Estimated by a model fitted to DFT

TaN (100) [Fm-3m] on a Pa (101) [I4/mmm] substrate was studied in ML-estimated r2SCAN+rVV10, where its W_sep equals 3.63 J/m2.

the La (001)–MgSiN2 (100) interface was studied in ML-estimated r2SCAN+rVV10 (remark: this method failed its lab check), where its W_sep equals 2.04 J/m2.

Zr5Te4 (110) [I4/m] on a CaPtO3 (011) [Cmcm] substrate was studied in ML-estimated r2SCAN+rVV10 (remark: this method failed a lab check: work of separation), where its W_sep equals 2.33 J/m2.

Nb2AlC (10-10) [P63/mmc] on a Ta2B (101) [I4/mcm] substrate was studied in ML-estimated r2SCAN+rVV10, where its W_sep equals 3.31 J/m2.

Within ML-estimated r2SCAN+rVV10, BaSb2O6 (10-12) [P-31m] on a Si3Ge (110) [P-4m2] [diamond structure (100)] substrate is found to have a W_sep of 2.81 J/m2.

Within ML-estimated r2SCAN+rVV10, W (110) [Im-3m] on a BaMg2Sb2 (10-11) [P-3m1] substrate (remark: this method failed a lab check: work of separation) is found to have a W_sep of 1.61 J/m2.

HfSi2 (021) [Cmcm] on a PdHg (101) [P4/mmm] substrate was studied in ML-estimated r2SCAN+rVV10, where its W_sep equals 2.31 J/m2.

I-4 Zr3Te(110) on I4/mmm Pt2Si(112) was studied in ML-estimated r2SCAN+rVV10, where its W_sep equals 4.52 J/m2.

Within ML-estimated r2SCAN+rVV10, PdGa (111) [P213] on a Cu (111) [Fm-3m] substrate is found to have a W_sep of 2.83 J/m2.

Within ML-estimated r2SCAN+rVV10, KSmS2 (10-14) [R-3m] on a Ba3TiS5 (001) [I4/mcm] substrate is found to have a W_sep of 0.58 J/m2.

the CuAu (101)–rock salt-type TaN (001) interface was studied in ML-estimated r2SCAN+rVV10 (remark: this method has passed no lab check, and failed one on pairs that react), where its W_sep equals 2.21 J/m2.

Within ML-estimated r2SCAN+rVV10, P-3m1 SrMg2Sb2(0001) on P4mm PbTiO3(100) is found to have a W_sep of 1.34 J/m2.

BiGaO3 (010) [Pcca] on a SrCu2O2 (100) [I41/amd] substrate was studied in ML-estimated r2SCAN+rVV10, where its W_sep equals 0.94 J/m2.

NdHg (110) [Pm-3m] on a V6Si5 (011) [Ibam] substrate was studied in ML-estimated r2SCAN+rVV10, where its W_sep equals 2.43 J/m2.

Within ML-estimated r2SCAN+rVV10, Na2S5 (001) [Pnma] on an InF3 (10-14) [R-3c] substrate is found to have a W_sep of 1.11 J/m2.

Within ML-estimated r2SCAN+rVV10, SrZrO3 (100) [Pm-3m] on a BN (0001) [P63/mmc] substrate is found to have a W_sep of 0.47 J/m2.

Within ML-estimated r2SCAN+rVV10, Pd3Sn (111) [Pm-3m] on a Zr3GeO8 (101) [I-42m] substrate (remark: this method failed a lab check: work of separation) is found to have a W_sep of 1.24 J/m2.

Within ML-estimated r2SCAN+rVV10, Ta2Te3 (20-1) [C2/m] on a RbI (100) [Fm-3m] substrate (remark: this method failed a lab check: work of separation) is found to have a W_sep of 0.23 J/m2.

MoN (10-10) [P63mc] on a TmMg (100) [Pm-3m] substrate was studied in ML-estimated r2SCAN+rVV10, where its W_sep equals 3.64 J/m2.

Within ML-estimated r2SCAN+rVV10, Zr3Te (110) [I-4] on a SrMg (110) [Pm-3m] substrate is found to have a W_sep of 1.93 J/m2.

Within ML-estimated r2SCAN+rVV10, InGaSb2 (100) [P-4m2] [zincblende (110)] on a Zn2SnO4 (100) [Imma] [spinel (110)] substrate is found to have a W_sep of 1.24 J/m2.

Fm-3m SrF2(110) on Fm-3m Rb2TeCl6(110) was studied in ML-estimated r2SCAN+rVV10, where its W_sep equals 0.22 J/m2.

Pm-3m YMg(110) on P4/mbm Mo3B2(201) was studied in ML-estimated r2SCAN+rVV10, where its W_sep equals 3.25 J/m2.

Within ML-estimated r2SCAN+rVV10, Bi2Ir2O7 (100) [Fd-3m] on a Hf3Ge2 (100) [P4/mbm] substrate is found to have a W_sep of 5.31 J/m2.